Properties predicted by machine learning for possibly hypothetical materials (not calculations):

Compound  Space group  Functional  Result
AgYCaSe3  Cmcm, No. 63  ML-r2SCAN  electron density of states mass 1.1 m_e
Al2CuAs3Se8  R3m, No. 160  ML-r²SCAN shifted to the HSE06 gap  onset of direct absorption at 1 per μm 1.5 eV
ZnMoSbO6  P-31c, No. 163  ML-r2SCAN  transverse sound speed 3.2 km/s
Zn3Au4Sc2  C2/m, No. 12  ML-r2SCAN  hydrostatic bulk modulus 115 GPa